Rough figures, taken from calculations and perturbed at random

{"compound": "θ-Al₂O₃", "system": "interstitial Ta (Taᵢ) diffusion, q=+5", "method": "approximate DFT-HSE06", "remark": "r2SCAN's barrier changed by +0.77 eV from the smaller supercell to the larger, so it may not be converged in the cell's size; In r2SCAN a form with the displaced host atom further from the guest, or the host further rearranged, lies up to 0.3 eV below the lowest compact form; The r2SCAN search in 240 sites also met a path whose top is at only about 2.1 eV", "migration barrier (along [0 1 0]) [eV]": 2.71}
{"compound": "zincblende ZnSe", "system": "interstitial In (Inᵢ) diffusion, q=+3", "method": "approximate DFT-r2SCAN", "migration barrier (in all three dimensions) [eV]": 1.95}
{"compound": "β-Ga₂O₃", "system": "interstitial S (Sᵢ) diffusion, q=0", "method": "approximate DFT-r2SCAN", "migration barrier (along [0 1 0]) [eV]": 0.47}
{"compound": "bulk 2H-MoS₂", "system": "vacancy-mediated N diffusion on the S sublattice, q=+1", "method": "approximate DFT-r2SCAN", "remark": "In r2SCAN, at the highest saddle, a mostly empty level lies below the host's valence edge, so the defect may not quite hold this charge there", "migration barrier (within the (0 0 1) plane) [eV]": 3.04}
{"compound": "zincblende CdTe", "system": "vacancy-mediated Cl diffusion on the Te sublattice, q=+3", "method": "approximate DFT-HSE06", "remark": "The guest and the vacancy have formal charges of one sign, so they may repel, and be kept together only by the definition; The lowest form's or the saddle's largest moves, in the smaller cell and then in HSE06, add up to over 0.8 Å, so HSE06's value is less sure", "migration barrier (in all three dimensions) [eV]": 1.04}
{"compound": "TaN", "space_group": "P-6m2", "system": "Sn migration by the vacancy mechanism, WC-type, on Ta's site, paired with a vacancy of Ta", "method": "approximate DFT-r2SCAN", "migration barrier (at least along [0 0 1]) [eV]": 4.37}
{"compound": "rutile TiO₂", "system": "vacancy-mediated S diffusion on the O sublattice, q=+2", "method": "approximate DFT-r2SCAN", "migration barrier (within the (0 0 1) plane) [eV]": 1.29}
{"compound": "rocksalt TiN", "system": "interstitial H (Hᵢ) diffusion", "method": "approximate DFT-r2SCAN", "migration barrier (in all three dimensions) [eV]": 0.48}
{"compound": "ordered crystalline InGaZnO₄", "system": "interstitial Fe (Feᵢ) diffusion, q=+2, unpaired electrons: 4", "method": "approximate DFT-r2SCAN", "migration barrier (along [0 1 0]) [eV]": 0.2}
{"compound": "zincblende ZnTe", "system": "interstitial Pt (Ptᵢ) diffusion, q=0", "method": "approximate DFT-HSE06", "migration barrier (in all three dimensions) [eV]": 0.66}
{"compound": "Co", "space_group": "P63/mmc", "system": "Ag migration by the vacancy mechanism, hcp, on Co's site, paired with a vacancy of Co", "method": "approximate DFT-r2SCAN", "migration barrier (within the (0 0 1) plane) [eV]": 1.13}
{"compound": "bulk 2H-WS₂", "system": "vacancy-mediated N diffusion on the S sublattice, q=-1", "method": "approximate DFT-HSE06", "migration barrier (within the (0 0 1) plane) [eV]": 2.77}